{"formula": "Pnma NdScO3(001) on Fm-3m PbSe(100)", "xc": "ML-r2SCAN+rVV10 with HSE06 band edges", "remark": "4f levels left out", "valence offset (film less substrate) [eV]": -2.51}
{"formula": "Fm-3m CaTe(100) on P-3m1 SrMg2N2(0001)", "xc": "ML-r2SCAN+rVV10 with HSE06 band edges", "valence offset (film less substrate) [eV]": -0.17}